Estimates from a network trained on simulations for real and hypothetical materials:

C4H4ICl2N6 (space group C2/c)
functional: ML-HSE06
estimated energy gap: 2.62 eV

monoclinic Sr3Mg4Zn6Cu2 (space group C2/m)
functional: ML-PBEsol + SOC
ρ(300 K): 27.6 μΩ cm